These calculated values have been blurred a little, so none is exact.

Evaluating the Schottky barrier to the conduction band for the AlGaN2(0001)/niobium diboride interface (remark: this method failed its lab check) with approximate r2SCAN with HSE06 band edges gives 2.7 eV.
According to approximate r2SCAN+rVV10 with HSE06 band edges, the conduction-band edge of CH above that of ZrNCl for a vertical CH/zirconium nitride chloride heterostructure of monolayers (remark: unreliable, as it has next to no gap) equals about 2.6 eV.
The ΔG_seg (bulk → GB) obtained with approximate r2SCAN meta-GGA for a solid solution of gallium in molybdenum at a temperature of 700 K is -0.5 eV.
Approximate r2SCAN meta-GGA predicts the lowest total energy found for defects 4.07 Å apart minus that of the nearest pair in the -2 charge state for a C–Ti defect pair (C_O–Ti_Hf) in polar orthorhombic hafnium oxide (#29) to be about 0.84 eV.
Estimated migration barrier along [1 0 0] for Mo hopping between interstitial positions in tin dioxide (#136, rutile, +3 charge state, unpaired electrons: 3) (remark: At the lowest form or the saddle a carrier is only weakly bound, and spreads over much of the supercell; If the spin changes on the way, to 1 unpaired electrons, the barrier in r2SCAN could be as low as 1.38 eV; If the spin changes on the way, to 1 unpaired electrons, the barrier in HSE06 could be as low as 1.51 eV) (approximate r2SCAN meta-GGA): about 1.5 eV.
In this work, the Schottky barrier to the valence band for the silicon(001)/cobalt disilicide interface, with Ga segregated at the interface (remark: this method failed its lab check) at the approximate r2SCAN with HSE06 band edges level is about 0.0 eV.
